Surrogate-model predictions

When F on the Ge sublattice next to the B-on-Si substitution in zinc-blende SiGe (F-43m) (an ordered alloy) is calculated with ML-estimated HSE06, the defect-pair binding energy for B_Si(-1) + F_Ge(+1) → B_Si–F_Ge(0) is 0.82 eV.